Estimated by a model fitted to DFT

Compound; Theory; Work per unit area to separate the interface into two free surfaces [J/m²]
cubic Co2MnSi(110) deposited on bcc Nb(100); ML-estimated r2SCAN+rVV10; 4.1
bcc V(111) deposited on L12 Ni3Si(111); ML-estimated r2SCAN+rVV10; 4.31